Estimates for ideal, clean interfaces

Formula & Method & Work of separation [J/m^2] \\
\hline
rhombohedral YOF(0001) covered by trigonal AgScSe2(10-12) & ML-estimated r²SCAN+rVV10 & 0.52 \\